Values estimated by a neural network for known or invented materials:

ML-r2SCAN+rVV10 predicts that amorphous boron-carbon (7 at.% B and 93 at.% C, 2.472 g/cm3) (remark: a learned potential made the glass) has a formation energy of 0.6 eV/atom. ML-r2SCAN+rVV10 predicts that amorphous P-doped SrO (11 cation % P) (remark: a learned potential made the glass) has a formation energy of -3.0 eV/atom. ML-r2SCAN+rVV10 predicts that amorphous molybdenum-boron-nitrogen (67 at.% Mo, 19 at.% B and 14 at.% N, 3.048 g/cm3) (remark: a learned potential made the glass) has a formation energy of 0.2 eV/atom. ML-r²SCAN predicts that amorphous Zr4Cr (remark: a learned potential made the glass) has a formation energy of 0.2 eV/atom. ML-r2SCAN+rVV10 predicts that amorphous B-doped SiO2 (7 cation % B) (remark: a learned potential made the glass) has a formation energy of -2.9 eV/atom. ML-r2SCAN+rVV10 gives amorphous aluminum-hydrogen (79 at.% Al and 21 at.% H, 2.354 g/cm3) (remark: a learned potential made the glass) a formation energy of 0.1 eV/atom. ML-r2SCAN+rVV10 gives amorphous germanium-antimony-tellurium-selenium (19 at.% Ge, 6 at.% Sb, 41 at.% Te and 34 at.% Se) (remark: a learned potential made the glass) a formation energy of -0.1 eV/atom. ML-r2SCAN+rVV10 predicts that amorphous Al-Ba-O (cation ratio Al:Ba = 62:38) (remark: a learned potential made the glass) has a formation energy of -3.2 eV/atom. ML-r2SCAN+rVV10 gives amorphous Sn-Al-Ga-O (cation ratio Sn:Al:Ga = 60:33:7) (remark: a learned potential made the glass) a formation energy of -2.2 eV/atom. ML-r2SCAN+rVV10 predicts that amorphous In53Sn27Mg16Al4 oxide (remark: a learned potential made the glass) has a formation energy of -2.0 eV/atom. ML-r2SCAN+rVV10 predicts that amorphous (Bi0.76B0.17Al0.07)2O3 (remark: a learned potential made the glass) has a formation energy of -1.6 eV/atom. ML-r2SCAN+rVV10 predicts that amorphous C34B31Hf29Sc6 oxide (remark: a learned potential made the glass) has a formation energy of -2.9 eV/atom. ML-r²SCAN gives amorphous molybdenum-zinc-silicon (74 at.% Mo, 13 at.% Zn and 13 at.% Si) (remark: a learned potential made the glass) a formation energy of 0.1 eV/atom. ML-r2SCAN+rVV10 gives amorphous Si-Mg-Al-O (cation ratio Si:Mg:Al = 75:21:4) (remark: a learned potential made the glass) a formation energy of -3.0 eV/atom. ML-r2SCAN+rVV10 predicts that amorphous Al38.4Si2.9O49.3N9.4 (remark: a learned potential made the glass) has a formation energy of -2.9 eV/atom. ML-r2SCAN+rVV10 predicts that amorphous Ba/Ti-doped Ta2O5 (15 cation % Ba and 5 cation % Ti) (remark: a learned potential made the glass) has a formation energy of -3.1 eV/atom. ML-r2SCAN+rVV10 gives amorphous Al-Hf-Si-O (cation ratio Al:Hf:Si = 60:30:10) (remark: a learned potential made the glass) a formation energy of -3.4 eV/atom. ML-r2SCAN+rVV10 predicts that amorphous indium-germanium-phosphorus-selenium (14 at.% In, 21 at.% Ge, 36 at.% P and 29 at.% Se) (remark: a learned potential made the glass) has a formation energy of -0.2 eV/atom. ML-r2SCAN+rVV10 gives amorphous Sn-Ge-In-Pb-O (cation ratio Sn:Ge:In:Pb = 50:23:19:8) (remark: a learned potential made the glass) a formation energy of -1.7 eV/atom. ML-r2SCAN+rVV10 gives amorphous Si30.9Y6.8O43N19.3 (remark: a learned potential made the glass) a formation energy of -2.5 eV/atom. ML-r2SCAN+rVV10 gives amorphous Al/Ti-doped HfO2 (9 cation % Al and 8 cation % Ti) (remark: a learned potential made the glass) a formation energy of -3.7 eV/atom. ML-r2SCAN+rVV10 gives amorphous Si67Ti18B7Ni8 oxide (remark: a learned potential made the glass) a formation energy of -2.9 eV/atom. ML-r2SCAN+rVV10 gives amorphous Ti42B38La20 oxide (remark: a learned potential made the glass) a formation energy of -3.2 eV/atom. ML-r2SCAN+rVV10 gives amorphous Si64Al28Ba8 oxynitride with 52% N (remark: a learned potential made the glass) a formation energy of -2.0 eV/atom.